Estimated by a model fitted to DFT

{"compound": "θ-alumina", "system": "C hopping between interstitial positions, doubly positive", "method": "ML-estimated HSE", "migration barrier [eV]": 1.34}
{"compound": "2H-tungsten diselenide", "system": "P_Se-P_Se complex", "method": "surrogate HSE", "pair binding energy (isolated defects minus complex) for (P_Se–P_Se)⁰ formed from P_Se⁰ + P_Se⁰ [eV]": 0.46}
{"compound": "hafnon (hafnium silicate)", "system": "Sc_Hf-Si_Hf complex", "method": "ML-HSE", "pair binding energy (isolated defects minus complex) for neutral defects [eV]": 0.62}
{"compound": "monoclinic zirconia", "space_group": "No. 14", "system": "As_O-Cr_i complex", "method": "ML-estimated HSE", "pair binding energy (isolated defects minus complex) for (As_O–Cr_i)⁵⁺ formed from As_O³⁺ + Cr_i²⁺ [eV]": -0.2}
{"compound": "AlAs", "space_group": "F-43m", "system": "N migration by the vacancy mechanism, zinc-blende, on As's site, paired with a vacancy of As, charge +1", "method": "surrogate HSE", "migration barrier [eV]": 2.74}
{"compound": "sinoite (disilicon dinitride oxide)", "system": "Sr incorporated on the Si sublattice complexed with vanadium in an interstitial position", "method": "estimated HSE", "remark": "shallow levels aren't counted", "trap depth Ec − Et (2+/+) [eV]": 5.24}
{"compound": "gallium arsenide", "system": "Be_Ga-P_As complex", "method": "surrogate HSE", "pair binding energy (isolated defects minus complex) for Fermi level in the middle of the gap [eV]": -0.01}
{"compound": "beta-silicon nitride", "space_group": "No. 176", "system": "Sc_Si-Si_i complex", "method": "ML-HSE", "remark": "shallow levels aren't counted", "trap level Et − Ev (+/0) [eV]": 3.43}
{"compound": "HZO", "space_group": "No. 7", "system": "Mg_Zr-Ti_Hf complex, an ordered alloy", "method": "estimated HSE", "remark": "shallow levels aren't counted", "trap depth Ec − Et (2+/+) [eV]": 5.17}
{"compound": "magnesium oxide", "system": "Ga_Mg-Hf_Mg complex", "method": "ML-HSE", "pair binding energy (isolated defects minus complex) for Fermi level at the valence band maximum [eV]": -0.71}
{"compound": "gallium phosphide", "system": "O_P-Sc_Ga complex", "method": "ML-estimated HSE", "remark": "shallow levels aren't counted", "trap level Et − Ev (0/−) [eV]": 1.4}
{"compound": "m-hafnium oxide", "system": "Al_Hf-K_i complex", "method": "ML-estimated HSE", "pair binding energy (isolated defects minus complex) for (Al_Hf–K_i)⁰ formed from Al_Hf⁻ + K_i⁺ [eV]": 1.06}